Estimated by a model fitted to DFT

- theta-alumina (space group C2/m), B_{Al}–Ca_{Al} pair: ML-predicted HSE06 hybrid DFT binding energy of the complex (B_{Al}^0 + Ca_{Al}^1- ⇌ (B_{Al}–Ca_{Al})^1-, positive if bound) 0.39 eV
- monoclinic zirconia (space group P2_1/c), v_{Zr}–Cu_{i} pair: surrogate HSE06 hybrid DFT (remark: shallow levels aren't counted) (3-/2-) charge transition level above the VBM 3.51 eV
- rutile tin dioxide, Ca_{Sn}–Zn_{Sn} pair: ML-predicted HSE06 hybrid DFT (remark: shallow levels aren't counted) (0/1+) charge transition level above the VBM 0.35 eV
- cubic magnesium oxide (MgO) (space group Fm-3m), v_{Mg}–Ni_{i} pair: ML-estimated HSE06 hybrid DFT binding energy of the complex (v_{Mg}^0 + Ni_{i}^2+ ⇌ (v_{Mg}–Ni_{i})^2+, positive if bound) 3.23 eV
- m-hafnium oxide, Li_{Hf}–Li_{i} pair: ML-HSE06 hybrid DFT binding energy of the complex (neutral pair from neutral constituents, positive if bound) 5.54 eV
- 4H-silicon carbide, Zn_{Si}–Na_{i} pair: surrogate HSE06 hybrid DFT binding energy of the complex (neutral pair from neutral constituents, positive if bound) 3.58 eV
- TiO2 (space group P42/mnm), Ru migration by the interstitial mechanism, rutile, charge +3: ML-predicted r2SCAN meta-GGA migration barrier 1.8 eV
- C (space group Fd-3m), interstitial Be next to interstitial Ni: estimated HSE06 hybrid DFT binding energy of the complex (Be_{i}^0 + Ni_{i}^1- ⇌ (Be_{i}–Ni_{i})^1-, positive if bound) 1.41 eV
- cubic boron nitride (BN) (space group F-43m), Cu_{i}–H_{i} pair: ML-predicted HSE06 hybrid DFT (remark: shallow levels aren't counted) (2+/3+) charge transition level below the CBM 5.68 eV
- monoclinic HZO (HfZrO4) (space group Pc), v_{Hf}–v_{Hf} pair, chemically ordered alloy: ML-HSE06 hybrid DFT binding energy of the complex (EF = Ev + Eg/2, positive if bound) -1.38 eV
- diamond cubic silicon, Pd_{Si}–N_{i} pair: estimated HSE06 hybrid DFT binding energy of the complex (n-type limit, EF = Ec, positive if bound) 1.22 eV
- zinc-blende SiGe, Ni_{i}–O_{i} pair, chemically ordered alloy: ML-HSE06 hybrid DFT (remark: shallow levels aren't counted) (0/1+) charge transition level above the VBM 0.05 eV
- wurtzite gallium nitride (space group P6_3mc), Ta_{Ga}–C_{i} pair: ML-HSE06 hybrid DFT binding energy of the complex (Ta_{Ga}^2+ + C_{i}^1+ ⇌ (Ta_{Ga}–C_{i})^3+, positive if bound) -0.78 eV
- α-quartz SiO2 (space group P3221), B on Si's site next to Zn on Si's site: ML-estimated HSE06 hybrid DFT binding energy of the complex (B_{Si}^0 + Zn_{Si}^0 ⇌ (B_{Si}–Zn_{Si})^0, positive if bound) 1.55 eV
- CuAu-type InGaAs2, Sc_{In}–Te_{As} pair, chemically ordered alloy: estimated HSE06 hybrid DFT binding energy of the complex (neutral pair from neutral constituents, positive if bound) 0.05 eV
- bixbyite indium oxide, C_{i} migration, charge state +2: ML-predicted r2SCAN meta-GGA migration barrier 1.59 eV
- ZnTe (space group F-43m), Ge migration by the interstitial mechanism, zinc-blende, charge +2: estimated r2SCAN meta-GGA migration barrier 0.89 eV
- bixbyite scandium oxide, B_{Sc}–Zr_{Sc} pair: surrogate HSE06 hybrid DFT (remark: shallow levels aren't counted) (1+/2+) charge transition level above the VBM 0.48 eV
- rutile germanium dioxide, Lu_{i} migration, charge state +1: ML-estimated HSE06 hybrid DFT migration barrier 1.43 eV
- tetragonal hafnium silicate (HfSiO4) (space group I4_1/amd), P_{Si}–Fe_{i} pair: ML-HSE06 hybrid DFT binding energy of the complex (P_{Si}^1+ + Fe_{i}^3+ ⇌ (P_{Si}–Fe_{i})^4+, positive if bound) -1.19 eV
- orthorhombic disilicon dinitride oxide (Si2N2O) (space group Cmc2_1), I_{N}–v_{N} pair: estimated HSE06 hybrid DFT (remark: shallow levels aren't counted) (1+/2+) charge transition level above the VBM 1.51 eV
- cubic yttrium oxide (space group Ia-3), C_{i}–O_{i} pair: ML-estimated HSE06 hybrid DFT (remark: shallow levels aren't counted) (2-/0) charge transition level above the VBM 3.63 eV
- B4 zinc oxide, Al_{Zn}–Fe_{Zn} pair: ML-estimated HSE06 hybrid DFT binding energy of the complex (Al_{Zn}^1+ + Fe_{Zn}^1+ ⇌ (Al_{Zn}–Fe_{Zn})^2+, positive if bound) -0.45 eV
- rhombohedral yttrium oxyfluoride, Ca_{i} migration, charge state +2: estimated HSE06 hybrid DFT migration barrier 1.85 eV
- diamond-cubic germanium, Ga_{Ge}–Te_{Ge} pair: ML-predicted HSE06 hybrid DFT binding energy of the complex (Ga_{Ge}^1- + Te_{Ge}^2+ ⇌ (Ga_{Ge}–Te_{Ge})^1+, positive if bound) 0.83 eV
- zinc-blende ZnS, Pt_{i} migration, charge state +2: estimated r2SCAN meta-GGA migration barrier 0.92 eV
- zircon (ZrSiO4), P_{O}–Y_{Zr} pair: surrogate HSE06 hybrid DFT (remark: shallow levels aren't counted) (2-/1-) charge transition level above the VBM 3.38 eV
- zinc-blende GaAs (space group F-43m), C on Ga's site next to Cu on Ga's site: estimated HSE06 hybrid DFT binding energy of the complex (C_{Ga}^1+ + Cu_{Ga}^2- ⇌ (C_{Ga}–Cu_{Ga})^1-, positive if bound) 0.75 eV
- fluorite calcium fluoride, Hf_{Ca}–v_{F} pair: estimated HSE06 hybrid DFT binding energy of the complex (Hf_{Ca}^2+ + v_{F}^1+ ⇌ (Hf_{Ca}–v_{F})^3+, positive if bound) -0.92 eV
- cuprite cuprous oxide, Ga_{Cu}–Mn_{Cu} pair: surrogate HSE06 hybrid DFT binding energy of the complex (p-type limit, EF = Ev, positive if bound) -1.15 eV
- beta-gallium oxide, F_{O}–I_{O} pair: estimated HSE06 hybrid DFT binding energy of the complex (neutral pair from neutral constituents, positive if bound) -0.14 eV
- rhombohedral lanthanum aluminate, Sb_{i} migration, charge state +3: surrogate HSE06 hybrid DFT migration barrier 1.78 eV